Task: estimate the ML-r²SCAN result for amorphous In70Mo30 oxide (remark: a learned potential made the glass).
Answer: static dielectric constant ε_0 17

Q: What does ML-r²SCAN give for non-crystalline Si₀.₆₆Zn₀.₂₇B₀.₀₇O₁.₇ (remark: a learned potential made the glass)?
A: The static dielectric constant ε_0 is 5.4.

Task: estimate the ML-r²SCAN result for amorphous Al12Sb29Se59 (remark: a learned potential made the glass).
Answer: static dielectric constant ε_0 21

Task: estimate the ML-r²SCAN result for amorphous In24S43Te33 (remark: a learned potential made the glass).
Answer: static dielectric constant ε_0 24

Q: What does ML-r²SCAN give for amorphous Zr51Fe49 oxynitride with 56% N (remark: a learned potential made the glass)?
A: The static dielectric constant ε_0 is 25.

Task: estimate the ML-r²SCAN result for non-crystalline La₀.₇₇Hf₀.₂₃O₁.₆₁ (remark: a learned potential made the glass).
Answer: static dielectric constant ε_0 25

Q: What does ML-r²SCAN give for melt-quenched amorphous Sn–In–Zn–Ga–O (17.1 at.% Sn, 9.1 at.% In, 7.6 at.% Zn, 4.2 at.% Ga and 61.9 at.% O) (remark: a learned potential made the glass)?
A: The static dielectric constant ε_0 is 15.

Q: What does ML-r²SCAN give for non-crystalline Ta₀.₅₉Hf₀.₃₄Zr₀.₀₇O₂.₂₉ (remark: a learned potential made the glass)?
A: The static dielectric constant ε_0 is 19.

Task: estimate the ML-r²SCAN result for non-crystalline Si₀.₈₃Mg₀.₁₇O₁.₈₃ (remark: a learned potential made the glass).
Answer: static dielectric constant ε_0 4.7

Q: What does ML-r²SCAN give for non-crystalline Ta₀.₄₅Mg₀.₃₉Zr₀.₀₉Al₀.₀₇O₁.₈ (remark: a learned potential made the glass)?
A: The static dielectric constant ε_0 is 16.

Task: estimate the ML-r²SCAN result for amorphous B56Si38Li6 oxide (remark: a learned potential made the glass).
Answer: static dielectric constant ε_0 3.8

Q: What does ML-r²SCAN give for amorphous Ge37As25Se19Te19 (remark: a learned potential made the glass)?
A: The static dielectric constant ε_0 is 20.

Q: What does ML-r²SCAN give for non-crystalline As₀.₅₂Se₀.₃₂Te₀.₁₆ (remark: a learned potential made the glass)?
A: The static dielectric constant ε_0 is 15.

Task: estimate the ML-r²SCAN result for non-crystalline Sn₀.₄₁In₀.₃₁Hf₀.₂₈O₁.₈₅ (remark: a learned potential made the glass).
Answer: static dielectric constant ε_0 16

Task: estimate the ML-r²SCAN result for non-crystalline Ti₀.₆₇Mg₀.₃₃O₁.₆₇ (remark: a learned potential made the glass).
Answer: static dielectric constant ε_0 24

Q: What does ML-r²SCAN give for non-crystalline Ge₀.₄₆Se₀.₃₅In₀.₁₉ (remark: a learned potential made the glass)?
A: The static dielectric constant ε_0 is 26.

Task: estimate the ML-r²SCAN result for non-crystalline Zr₀.₅₁Te₀.₃₁Na₀.₀₉Si₀.₀₉ (remark: a learned potential made the glass).
Answer: static dielectric constant ε_0 18

Task: estimate the ML-r²SCAN result for amorphous As74H26 at 2.090 g/cm³ (remark: a learned potential made the glass).
Answer: static dielectric constant ε_0 14

Task: estimate the ML-r²SCAN result for non-crystalline S₀.₇₄Sb₀.₂₆ (remark: a learned potential made the glass).
Answer: static dielectric constant ε_0 14

Task: estimate the ML-r²SCAN result for non-crystalline Mg₀.₆₃W₀.₁₉Si₀.₁₈O₁.₅₆ (remark: a learned potential made the glass).
Answer: static dielectric constant ε_0 10

Q: What does ML-r²SCAN give for amorphous Si52B26Na22 oxide (remark: a learned potential made the glass)?
A: The static dielectric constant ε_0 is 4.8.

Q: What does ML-r²SCAN give for non-crystalline Al₀.₅₅Y₀.₂Zr₀.₁₄La₀.₁₁O₁.₅₇ (remark: a learned potential made the glass)?
A: The static dielectric constant ε_0 is 15.

Task: estimate the ML-r²SCAN result for non-crystalline Si₀.₆₈Ba₀.₂₈Al₀.₀₄O₁.₇ (remark: a learned potential made the glass).
Answer: static dielectric constant ε_0 8

Q: What does ML-r²SCAN give for amorphous Sc15Na34Te24Se27 (remark: a learned potential made the glass)?
A: The static dielectric constant ε_0 is 16.